Surrogate-model predictions

gallium(III) nitride, yttrium incorporated on the gallium sublattice adjacent to the chromium interstitial (Y_Ga–Cr_i) by ML-predicted HSE06 → association energy (positive = bound) for Fermi energy at the valence band edge 0.23 eV
quartz (silicon dioxide) (P3221, no. 154), rhenium incorporated on the silicon sublattice adjacent to the copper interstitial (Re_Si–Cu_i) by ML-HSE06 (remark: shallow levels aren't counted) → (-2/-1) CTL above the VBM 7.36 eV
cadmium telluride, iodine incorporated on the tellurium sublattice adjacent to phosphorus incorporated on the tellurium sublattice (I_Te–P_Te) by ML-estimated HSE06 → association energy (positive = bound) for neutral defects 1.89 eV
aluminum nitride, molybdenum incorporated on the aluminum sublattice adjacent to scandium incorporated on the aluminum sublattice (Mo_Al–Sc_Al) by ML-HSE06 → association energy (positive = bound) for (Mo_Al–Sc_Al)⁺¹ formed from Mo_Al⁺¹ + Sc_Al⁰ 0.08 eV
3C-silicon carbide (F-43m, no. 216), vacancy-assisted diffusion of substitutional tantalum on silicon sites, q=+2 by surrogate r2SCAN → migration barrier 5.46 eV
In2O3 (Ia-3), Se migration by the interstitial mechanism, bixbyite, charge +2 by ML-estimated HSE06 → migration barrier 1.42 eV
zinc-blende GaP (F-43m), N on P's site next to Se on P's site by ML-estimated HSE06 → association energy (positive = bound) for neutral defects 0.04 eV
orthorhombic hafnia (Pca21, no. 29), scandium incorporated on the hafnium sublattice adjacent to the fluorine interstitial (Sc_Hf–F_i) by surrogate HSE06 → association energy (positive = bound) for (Sc_Hf–F_i)⁻¹ formed from Sc_Hf⁻¹ + F_i⁰ 0.24 eV
zinc(II) oxide, gallium incorporated on the oxygen sublattice adjacent to magnesium incorporated on the zinc sublattice (Ga_O–Mg_Zn) by surrogate HSE06 → association energy (positive = bound) for neutral defects -0.05 eV
hexagonal boron nitride, copper interstitial adjacent to the nickel interstitial (Cu_i–Ni_i) by ML-predicted HSE06 → association energy (positive = bound) for (Cu_i–Ni_i)⁺² formed from Cu_i⁺¹ + Ni_i⁺¹ -0.8 eV
cubic yttria, hafnium incorporated on the yttrium sublattice adjacent to the nitrogen interstitial (Hf_Y–N_i) by ML-HSE06 → association energy (positive = bound) for (Hf_Y–N_i)⁺⁴ formed from Hf_Y⁺¹ + N_i⁺³ -0.3 eV
α-aluminum oxide (R-3c, no. 167), iron incorporated on the aluminum sublattice adjacent to zirconium incorporated on the aluminum sublattice (Fe_Al–Zr_Al) by ML-HSE06 (remark: shallow levels aren't counted) → (-2/-1) CTL above the VBM 7.24 eV
α-quartz GeO2 (P3121), Cd on Ge's site next to Zr on Ge's site by estimated HSE06 → association energy (positive = bound) for Fermi energy at mid-gap 0.19 eV
beta-gallium(III) oxide, manganese incorporated on the gallium sublattice adjacent to phosphorus incorporated on the oxygen sublattice (Mn_Ga–P_O) by surrogate HSE06 → association energy (positive = bound) for (Mn_Ga–P_O)⁰ formed from Mn_Ga⁰ + P_O⁰ 0.65 eV
rutile SnO2 (P42/mnm), C on O's site next to Nb on Sn's site by surrogate HSE06 → association energy (positive = bound) for (C_O–Nb_Sn)⁻¹ formed from C_O⁻¹ + Nb_Sn⁺¹ + e⁻ 0.64 eV
indium(III) phosphide, potassium incorporated on the indium sublattice adjacent to antimony incorporated on the indium sublattice (K_In–Sb_In) by surrogate HSE06 → association energy (positive = bound) for (K_In–Sb_In)⁺¹ formed from K_In⁻¹ + Sb_In⁺² 0.9 eV
A-type lanthana, gallium incorporated on the lanthanum sublattice adjacent to a native lanthanum interstitial (Ga_La–La_i) by ML-predicted HSE06 (remark: shallow levels aren't counted) → (0/+1) CTL above the VBM 4.43 eV
zinc-blende GaAs (F-43m), Be on Ga's site next to Ti on Ga's site by surrogate HSE06 → association energy (positive = bound) for Fermi energy at the valence band edge 0.28 eV
HfSiO4 (I41/amd), Be on Hf's site next to P on Si's site by ML-HSE06 (remark: shallow levels aren't counted) → (0/+1) CTL above the VBM 0.96 eV
titanium mononitride, helium diffusing interstitially by ML-predicted r2SCAN → migration barrier 0.66 eV
silicon, cobalt interstitial adjacent to the sodium interstitial (Co_i–Na_i) by estimated HSE06 → association energy (positive = bound) for (Co_i–Na_i)⁺² formed from Co_i⁺¹ + Na_i⁺¹ -0.28 eV
orthorhombic yttrium trifluoride (Pnma, no. 62), tantalum diffusing interstitially, q=0 by ML-estimated r2SCAN → migration barrier 1.1 eV
monoclinic IGZO (P2/m, no. 10), magnesium incorporated on the indium sublattice adjacent to the beryllium interstitial (Mg_In–Be_i), atomically ordered alloy by ML-HSE06 → association energy (positive = bound) for neutral defects 3.7 eV
anatase (titania), phosphorus incorporated on the oxygen sublattice adjacent to the fluorine interstitial (P_O–F_i) by ML-predicted HSE06 → association energy (positive = bound) for neutral defects 2.47 eV